A fitted model's guesses for real and hypothetical materials (not simulated directly).

Calculations on amorphous Al0.9Mg0.1O1.45 on monolayer MoTe2 with ML-r2SCAN with hybrid band edges (remark: a learned potential made the glass; this method failed a lab check) yield a barrier height for electrons going from MoTe2 to Al0.9Mg0.1O1.45 of 1.66 eV. Calculations on amorphous Ti0.9Sc0.1O1.95 on monolayer MoTe2 with ML-r2SCAN with hybrid band edges (remark: a learned potential made the glass; this method failed a lab check) yield a barrier height for electrons going from MoTe2 to Ti0.9Sc0.1O1.95 of -0.04 eV. With ML-r2SCAN with hybrid band edges, we obtain for an a-Nb0.7Y0.3O2.35 gate dielectric on InAs (remark: a learned potential made the glass; this method failed a lab check) a barrier height for electrons going from InAs to Nb0.7Y0.3O2.35 of 2.36 eV. With ML-r2SCAN with hybrid band edges, we obtain for an a-Ti0.9Tb0.1O1.95 gate dielectric on GaN (remark: a learned potential made the glass; this method failed a lab check; 4f levels left out) a barrier height for electrons going from GaN to Ti0.9Tb0.1O1.95 of 0.66 eV. With ML-r2SCAN with hybrid band edges, we obtain for an a-Ho0.9Hf0.1O1.55 gate dielectric on 4H-SiC (remark: a learned potential made the glass; this method failed a lab check; 4f levels left out) a barrier height for electrons going from 4H-SiC to Ho0.9Hf0.1O1.55 of -0.08 eV. With ML-r2SCAN with hybrid band edges, we obtain for an a-GaScO3 gate dielectric on GaN (remark: a learned potential made the glass; this method failed a lab check) a barrier height for electrons going from GaN to GaScO3 of 1.18 eV. Calculations on an a-Al0.5Ti0.5O1.5N0.17 gate dielectric on WSe2 monolayer with ML-r2SCAN with hybrid band edges (remark: a learned potential made the glass; this method failed a lab check) yield a barrier height for electrons going from WSe2 to Al0.5Ti0.5O1.5N0.17 of 0.12 eV. With ML-r2SCAN with hybrid band edges, we obtain for amorphous B0.6Zn0.4O0.79N0.34 on monolayer WS2 (remark: a learned potential made the glass; this method failed a lab check) a barrier height for electrons going from WS2 to B0.6Zn0.4O0.79N0.34 of 1.83 eV. With ML-r2SCAN with hybrid band edges, we obtain for amorphous Ca0.7Ga0.3O0.99N0.11 on GaAs (remark: a learned potential made the glass; this method failed a lab check) a barrier height for electrons going from GaAs to Ca0.7Ga0.3O0.99N0.11 of 1.06 eV. Calculations on amorphous Ta0.9Nb0.1O2.5 on monolayer MoS2 with ML-r2SCAN with hybrid band edges (remark: a learned potential made the glass; this method failed a lab check) yield a barrier height for electrons going from MoS2 to Ta0.9Nb0.1O2.5 of 0.97 eV. Calculations on an a-GaTmO3 gate dielectric on 4H-SiC with ML-r2SCAN with hybrid band edges (remark: a learned potential made the glass; this method failed a lab check; 4f levels left out) yield a barrier height for electrons going from 4H-SiC to GaTmO3 of -0.28 eV. With ML-r2SCAN with hybrid band edges, we obtain for an a-Si0.6Er0.4O1.8 gate dielectric on GaN (remark: a learned potential made the glass; this method failed a lab check; 4f levels left out) a barrier height for electrons going from GaN to Si0.6Er0.4O1.8 of 3.07 eV. Calculations on an a-Dy2O3 gate dielectric on 4H-SiC with ML-r2SCAN with hybrid band edges (remark: a learned potential made the glass; this method failed a lab check; 4f levels left out) yield a barrier height for electrons going from 4H-SiC to Dy2O3 of -0.31 eV. With ML-r2SCAN with hybrid band edges, we obtain for an a-Ca0.8Nb0.2O1.11N0.12 gate dielectric on MoS2 monolayer (remark: a learned potential made the glass; this method failed a lab check) a barrier height for electrons going from MoS2 to Ca0.8Nb0.2O1.11N0.12 of 2.97 eV. With ML-r2SCAN with hybrid band edges, we obtain for an a-Si0.7La0.3O1.13N0.48 gate dielectric on SiGe (remark: a learned potential made the glass; this method failed a lab check) a barrier height for electrons going from SiGe to Si0.7La0.3O1.13N0.48 of 2.55 eV. Calculations on amorphous Nb0.5Zr0.5O1.64N0.41 on InAs with ML-r2SCAN with hybrid band edges (remark: a learned potential made the glass; this method failed a lab check) yield a barrier height for electrons going from InAs to Nb0.5Zr0.5O1.64N0.41 of 1.80 eV.